Surrogate-model predictions

monoclinic HfO2 in P21/c, Ba on Hf's site next to Sr on Hf's site
functional: ML-estimated hybrid DFT (HSE06)
remark: shallow levels aren't counted
(−2/−4) CTL above the VBM: 2.27 eV

SiC in P63mc, Zn migration by the vacancy mechanism, 4H, on Si's site, paired with a vacancy of Si, charge +2
functional: ML-predicted DFT (r2SCAN)
migration barrier: 4.26 eV